Machine-learning estimates, not calculations

We ran ML-predicted r2SCAN+rVV10 on TaIr$_{3}$(100) [Pm-3m] on Nb$_{2}$AlC(0001) [P6$_{3}$/mmc] and found that its work of separation is 6.6 J m⁻².
When LaRh$_{2}$(100) [Fd-3m] on CoPt(101) [P4/mmm] is calculated with ML-predicted r2SCAN+rVV10, the work of separation is 3.2 J m⁻².
When AlB$_{2}$(0001) [P6/mmm] on SrCO$_{3}$(001) [Pnma] is calculated with ML-predicted r2SCAN+rVV10 (remark: this method failed a lab check: work of separation), the work of separation is 0.4 J m⁻².
We ran ML-predicted r2SCAN+rVV10 on LaMg$_{2}$(100) [Fd-3m] on BiOI(001) [P4/nmm] (remark: this method failed a lab check: work of separation) and found that its work of separation is 0.6 J m⁻².
We ran ML-predicted r2SCAN+rVV10 on GaP(111)B [F-43m] on HgF$_{2}$(111) [Fm-3m] and found that its work of separation is 2.2 J m⁻².
We ran ML-predicted r2SCAN+rVV10 on BaZnOS(110) [Cmcm] on AgGaTe$_{2}$(101) [I-42d] and found that its work of separation is 1.1 J m⁻².
We ran ML-predicted r2SCAN+rVV10 on NbPd$_{3}$(112) [I4/mmm] on MoS$_{2}$(0001) [R3m] (remark: this method failed a lab check: work of separation) and found that its work of separation is 1.2 J m⁻².
We ran ML-predicted r2SCAN+rVV10 on AgCu$_{2}$PS$_{4}$(110) [Pmn2$_{1}$] on TiS$_{2}$(0001) [P-3m1] and found that its work of separation is 0.3 J m⁻².
We ran ML-predicted r2SCAN+rVV10 on Fm-3m Cu(100) on Pnma TlAgTe(001) (remark: this method failed a lab check: work of separation) and found that its work of separation is 1.5 J m⁻².
When PtCoO$_{2}$(01-12) [R-3m] on Co$_{2}$FeAl(110) [Fm-3m] is calculated with ML-predicted r2SCAN+rVV10, the work of separation is 3 J m⁻².
When Ta$_{2}$AlC(0001) [P6$_{3}$/mmc] on MgPSe$_{3}$(0001) [R-3] is calculated with ML-predicted r2SCAN+rVV10 (remark: this method failed a lab check: work of separation), the work of separation is 3.1 J m⁻².
When Si(110) [Fd-3m] on Ga$_{2}$Te$_{5}$(101) [I4/m] is calculated with ML-predicted r2SCAN+rVV10, the work of separation is 1.5 J m⁻².
When GaN(11-20) [P6$_{3}$mc] on ZrS$_{3}$(001) [P2$_{1}$/m] is calculated with ML-predicted r2SCAN+rVV10, the work of separation is 0.3 J m⁻².
We ran ML-predicted r2SCAN+rVV10 on Pr$_{2}$O$_{2}$Te(103) [I4/mmm] on BiCuS$_{2}$(001) [Pnma] and found that its work of separation is 0.8 J m⁻².
When Ta$_{2}$C(0001) [P-3m1] on BN(0001) [P6$_{3}$/mmc] is calculated with ML-predicted r2SCAN+rVV10 (remark: this method failed a lab check: work of separation), the work of separation is 0.6 J m⁻².
We ran ML-predicted r2SCAN+rVV10 on CuSe$_{2}$(010) [Pnnm] on PtIn$_{2}$(110) [Fm-3m] and found that its work of separation is 1.3 J m⁻².
When Ti(10-11) [P6$_{3}$/mmc] on SmSF(001) [P4/nmm] is calculated with ML-predicted r2SCAN+rVV10 (remark: this method failed a lab check: work of separation), the work of separation is 2.8 J m⁻².
We ran ML-predicted r2SCAN+rVV10 on In(110) [I4/mmm] on Ho$_{2}$O$_{2}$Se(01-11) [P-3m1] (remark: this method failed a lab check: work of separation) and found that its work of separation is 0.7 J m⁻².
When Ti$_{3}$Ge(110) [I-4] on ScPtSb(110) [F-43m] is calculated with ML-predicted r2SCAN+rVV10 (remark: this method failed a lab check: work of separation), the work of separation is 2.3 J m⁻².
When NiSb(10-11) [P6$_{3}$/mmc] on SrMg(110) [Pm-3m] is calculated with ML-predicted r2SCAN+rVV10, the work of separation is 2 J m⁻².
When Pd$_{20}$Te$_{7}$(01-12) [R-3] on CuInSe$_{2}$(110) [I-42d] is calculated with ML-predicted r2SCAN+rVV10 (remark: this method failed a lab check: work of separation), the work of separation is 1 J m⁻².
When F-43m BP(110) on Pmn21 Cu2MgSiS4(010) is calculated with ML-predicted r2SCAN+rVV10, the work of separation is 0.6 J m⁻².
When Be(0001) [P6$_{3}$/mmc] on TiSe(10-10) [P6$_{3}$/mmc] is calculated with ML-predicted r2SCAN+rVV10, the work of separation is 1.2 J m⁻².
When Co$_{2}$Si(100) [Pnma] on YNbO$_{4}$(010) [C2/c] is calculated with ML-predicted r2SCAN+rVV10 (remark: this method failed a lab check: work of separation), the work of separation is 1.6 J m⁻².
When La$_{3}$TaO$_{7}$(001) [Cmcm] on AlGaAs$_{2}$(001) [P-4m2] [zincblende (100)] is calculated with ML-predicted r2SCAN+rVV10, the work of separation is 1.3 J m⁻².
When MgAu(110) [Pm-3m] on YPt$_{2}$(110) [Fd-3m] is calculated with ML-predicted r2SCAN+rVV10, the work of separation is 2.3 J m⁻².
When Ti(10-11) [P6$_{3}$/mmc] on Ag$_{2}$SiO$_{3}$(001) [P2$_{1}$2$_{1}$2$_{1}$] is calculated with ML-predicted r2SCAN+rVV10 (remark: this method failed a lab check: work of separation), the work of separation is 3.9 J m⁻².
When P63/mmc Hf(10-11) on P-421c Pd4Se(100) is calculated with ML-predicted r2SCAN+rVV10, the work of separation is 4.9 J m⁻².
We ran ML-predicted r2SCAN+rVV10 on SiC$_{2}$N$_{4}$(111) [Pn-3m] on RbO(011) [Immm] and found that its work of separation is 0.9 J m⁻².
We ran ML-predicted r2SCAN+rVV10 on BaF$_{2}$(111) (fluorite type) covered by Cr(110) (remark: this method failed a lab check: a work of adhesion's change between two substrates) and found that its work of separation is 0.7 J m⁻².
When W(110) [Im-3m] on VB(010) [Cmcm] is calculated with ML-predicted r2SCAN+rVV10, the work of separation is 6.5 J m⁻².
We ran ML-predicted r2SCAN+rVV10 on Ir(111) [Fm-3m] on HfTe$_{5}$(010) [Cmcm] and found that its work of separation is 1.1 J m⁻².